Approximate values from a learned model for real and hypothetical materials (not first-principles results).

Calculations on Pnma CuSbS2(001) on F-43m ZnS(110) with ML-r2SCAN+rVV10 (remark: this method failed a lab check) yield a work of separation of 0.42 J/m². Calculations on orthorhombic AlGaN<sub>2</sub> (100) [wurtzite (11-20)]/rhombohedral MgPdF<sub>6</sub> (21-3-2) with ML-r2SCAN+rVV10 (remark: this method failed a lab check) yield a work of separation of 2.31 J/m². With ML-r2SCAN+rVV10, we obtain for cubic TmMg (111)/tetragonal Li<sub>2</sub>CN<sub>2</sub> (101) (remark: this method failed a lab check) a work of separation of 0.87 J/m². Calculations on Fd-3m HfW2(100) on P63/mmc Sc2O2S(0001) with ML-r2SCAN+rVV10 (remark: this method failed a lab check) yield a work of separation of 2.16 J/m². Calculations on I41/amd Sn(100) on Fd-3m TiW(111) [bcc (111)], fit 2 with ML-r2SCAN+rVV10 (remark: this method failed a lab check) yield a work of separation of 3.47 J/m². With ML-r2SCAN+rVV10, we obtain for rhombohedral NaLuS<sub>2</sub> (0001)/orthorhombic ScAlN<sub>2</sub> (110) [wurtzite (10-10)] (remark: this method failed a lab check) a work of separation of 0.79 J/m². With ML-r2SCAN+rVV10, we obtain for rhombohedral PtTe (0001)/cubic MgAl<sub>2</sub>O<sub>4</sub> (111), fit 3 (remark: this method failed a lab check) a work of separation of 1.04 J/m². With ML-r2SCAN+rVV10, we obtain for cubic ZrRu (100)/CsSe<sub>2</sub> (101) [Pnnm] (remark: this method failed a lab check) a work of separation of 2.89 J/m². With ML-r2SCAN+rVV10, we obtain for rhombohedral CaCN<sub>2</sub> (11-20)/cubic PbSe (100) (remark: this method failed a lab check) a work of separation of 0.54 J/m². With ML-r2SCAN+rVV10, we obtain for Cmcm BaPd(010) on Fm-3m HoTe(100) (remark: this method failed a lab check) a work of separation of 0.72 J/m². Calculations on orthorhombic CaZrO<sub>3</sub> (001)/TiO<sub>2</sub> (101) [P4<sub>2</sub>/mnm] with ML-r2SCAN+rVV10 (remark: this method failed a lab check) yield a work of separation of 2.32 J/m². With ML-r2SCAN+rVV10, we obtain for Pna21 BeSiN2(010) on P-3m1 NiTe2(0001) (remark: this method failed a lab check) a work of separation of 0.58 J/m². With ML-r2SCAN+rVV10, we obtain for Cmcm Sr3Sn2O7(100) on I-42d CuInS2(101) (remark: this method failed a lab check) a work of separation of 0.65 J/m². With ML-r2SCAN+rVV10, we obtain for tetragonal ZnSnP<sub>2</sub> (110)/cubic LaRu<sub>2</sub> (111) (remark: this method failed a lab check) a work of separation of 2.37 J/m². With ML-r2SCAN+rVV10, we obtain for hexagonal GaN (11-20)/cubic Li<sub>2</sub>Te (111) (remark: this method failed a lab check) a work of separation of 0.77 J/m². With ML-r2SCAN+rVV10, we obtain for tetragonal NbP (103)/tetragonal PbTiO<sub>3</sub> (100), fit 2 (remark: this method failed a lab check) a work of separation of 0.98 J/m².